# Surrogate-model predictions for known or invented materials

With ML-r2SCAN meta-GGA, we obtain for a GdB₆/AlGaN₂(0001̄) Schottky contact a specific interfacial energy of 1.19 J/m².
With ML-HSE06 with spin–orbit coupling, we obtain for Al₀.₈₇₅Ga₀.₁₂₅P₀.₈₁₂₅Sb₀.₁₈₇₅/InₓAl₁₋ₓP (x = 0.5625) on GaP(001) (remark: this method failed a lab check) a conduction band offset Ec(second layer) − Ec(first layer) of 0.17 eV.